Neural-network predictions:

Q: What does ML-r²SCAN give for monoclinic manganese iron sulfide MnFe3S4 (P2/m) (at 300 K)?
A: The lattice thermal conductivity is 3.01 W/m-K.